Surrogate-model predictions

| formula | space group | case | method | result |
|---|---|---|---|---|
| zinc blende SiC | - | Cl(C)–C(Si) complex | ML-estimated HSE06 hybrid DFT | association energy for (C(Si)-Cl(C)) (q = +2) from C(Si) (q = 0) + Cl(C) (q = +2) (positive if bound) 2.16 eV |
| wurtzite GaN | P63mc | S on N's site next to Se on N's site | estimated HSE06 hybrid DFT | association energy for (S(N)-Se(N)) (q = +2) from S(N) (q = +1) + Se(N) (q = +1) (positive if bound) -0.46 eV |
| m-ZrO2 | - | S(O)–Mn(Zr) complex | ML-predicted HSE06 hybrid DFT | association energy for Fermi level at the conduction band minimum (positive if bound) 0.68 eV |
| diamond cubic Si | Fd-3m | interstitial N next to interstitial vanadium (V, which isn't a vacancy) | estimated HSE06 hybrid DFT | association energy for (N(i)-vanadium(i)) (q = 0) from N(i) (q = -1) + vanadium(i) (q = +1) (positive if bound) 2.29 eV |
| HfZrO4 | Pc, no. 7 | Vac(Zr)–Y(Hf) complex, compositionally ordered alloy | ML-HSE06 hybrid DFT | association energy for (Y(Hf)-Vac(Zr)) (q = +1) from Y(Hf) (q = +1) + Vac(Zr) (q = 0) (positive if bound) 1.2 eV |
| beta-Ga2O3 | C2/m | Br on O's site next to interstitial O | ML-predicted HSE06 hybrid DFT | association energy for Fermi level at the conduction band minimum (positive if bound) 1.55 eV |
| monoclinic HfO2 | P21/c | Se on O's site next to interstitial F | ML-estimated HSE06 hybrid DFT | association energy for (Se(O)-F(i)) (q = +5) from Se(O) (q = +4) + F(i) (q = +1) (positive if bound) 2.52 eV |
| theta-Al2O3 | C2/m | vacancy of O next to interstitial Ni | estimated HSE06 hybrid DFT | association energy for neutral defects (positive if bound) 0.91 eV |
| α-quartz SiO2 | P3221 | Re on Si's site next to a vacancy of O | ML-estimated HSE06 hybrid DFT | association energy for neutral defects (positive if bound) 1.27 eV |